Estimated by a model fitted to DFT

Task: estimate the ML-estimated HSE06 result for the Sb_Si-Zn_Si pair in diamond cubic Si (space group Fd-3m) (remark: shallow levels aren't counted).
Answer: thermodynamic charge transition level (0/-1) from the valence band 0.29 eV

Task: estimate the surrogate HSE06 result for Lu interstitial, q = +3 in MgO (space group Fm-3m) (rock-salt).
Answer: migration barrier 3.58 eV

Task: estimate the estimated HSE06 result for a F interstitial beside substitutional Al on the Ge sublattice in rutile GeO2.
Answer: charge-conserving binding energy for Al_Ge(-1) + F_i(-1) → Al_Ge–F_i(-2) -0.18 eV

Q: What does estimated HSE06 give for the first-neighbour pair formed by Cu at an interstitial site and a single Mg atom replacing Ga in wurtzite GaN (space group P63mc)?
A: The binding energy (positive if they attract) (Mg_Ga(-1) + Cu_i(+2) → Mg_Ga–Cu_i(+1)) is 1.43 eV.